Machine-learning estimates, not calculations

orthorhombic HfO2 (hafnia) (Pca2_1, orthorhombic), Sr_Hf-W_Hf associate by ML-HSE06 (remark: shallow levels aren't counted) -> trap level E_t − E_v (-6/-8) 5.96 eV
monoclinic ordered Hf0.5Zr0.5O2 (Pc, monoclinic), In_Zr-V_O associate, ordered alloy by ML-predicted HSE06 (remark: shallow levels aren't counted) -> trap level E_t − E_v (-1/-2) 5.19 eV
bixbyite indium(III) oxide (Ia-3, cubic), Ca_In-Sn_In associate by ML-predicted HSE06 (remark: shallow levels aren't counted) -> trap level E_t − E_v (+1/0) 0.36 eV
4H-SiC (P63mc), As on C's site next to interstitial vanadium (V, which isn't a vacancy) by estimated HSE06 (remark: shallow levels aren't counted) -> trap level E_t − E_v (+3/+2) 0.91 eV
w-aluminum nitride, Ga_N-Sc_Al associate by estimated HSE06 (remark: shallow levels aren't counted) -> trap level E_t − E_v (0/-1) 3.51 eV
diamond cubic silicon (Fd-3m, cubic), Na_i-Si_i associate by ML-predicted HSE06 (remark: shallow levels aren't counted) -> trap level E_t − E_v (+1/0) 0.64 eV
wurtzite gallium(III) nitride (P6_3mc, hexagonal), Mn_Ga-S_N associate by surrogate HSE06 (remark: shallow levels aren't counted) -> trap level E_t − E_v (+2/+1) 0.26 eV
h-BN (P63/mmc), Si on B's site next to interstitial C by ML-estimated HSE06 (remark: shallow levels aren't counted) -> trap level E_t − E_v (+1/0) 2.52 eV
sphalerite zinc telluride, In_Zn-Te_i associate by estimated HSE06 (remark: shallow levels aren't counted) -> trap level E_t − E_v (+1/0) 2.23 eV
theta-aluminum oxide, Nb_Al-H_i associate by ML-predicted HSE06 (remark: shallow levels aren't counted) -> trap level E_t − E_v (+3/+1) 2.61 eV
rhombohedral LAO (R-3c, rhombohedral), substitutional carbon impurity at the oxygen site complexed with the vanadium interstitial by ML-estimated HSE06 (remark: shallow levels aren't counted) -> trap level E_t − E_v (+7/+5) 1.68 eV
C (Fd-3m), Be on C's site next to Be on C's site by surrogate HSE06 (remark: shallow levels aren't counted) -> trap level E_t − E_v (-1/-2) 3.22 eV
anatase titania, La_Ti-Sr_Ti associate by ML-HSE06 (remark: shallow levels aren't counted) -> trap level E_t − E_v (-1/-3) 1.51 eV
zinc-blende gallium(III) arsenide (F-43m, cubic), Ni_Ga-V_Ga associate by estimated HSE06 (remark: shallow levels aren't counted) -> trap level E_t − E_v (0/-1) 0.27 eV
monoclinic zirconium dioxide (P2_1/c, monoclinic), C_Zr-Si_O associate by estimated HSE06 (remark: shallow levels aren't counted) -> trap level E_t − E_v (0/-2) 3.47 eV
wurtzite zinc(II) oxide (P6_3mc, hexagonal), Sn_Zn-Zr_Zn associate by surrogate HSE06 (remark: shallow levels aren't counted) -> trap level E_t − E_v (+3/+2) 1.64 eV
monoclinic gallium(III) oxide, substitutional tungsten impurity at the gallium site complexed with the vanadium interstitial by ML-estimated HSE06 (remark: shallow levels aren't counted) -> trap level E_t − E_v (+4/+3) 1.94 eV
tetragonal STO, Hf_Sr-Sb_Ti associate by surrogate HSE06 (remark: shallow levels aren't counted) -> trap level E_t − E_v (+1/0) 3.37 eV
alpha-quartz SiO2 (P3221), Ca on Si's site next to Lu on Si's site by estimated HSE06 (remark: shallow levels aren't counted) -> trap level E_t − E_v (+1/0) 1.03 eV
α-stannous oxide (P4/nmm, tetragonal), Ti_Sn-F_i associate by ML-HSE06 (remark: shallow levels aren't counted) -> trap level E_t − E_v (+1/0) 0.14 eV
hexagonal lanthana (P-3m1, trigonal), Ta_La-N_i associate by ML-HSE06 (remark: shallow levels aren't counted) -> trap level E_t − E_v (+4/+3) 1.65 eV
cubic scandia (Ia-3, cubic), Ta_Sc-C_i associate by estimated HSE06 (remark: shallow levels aren't counted) -> trap level E_t − E_v (+3/+2) 2.35 eV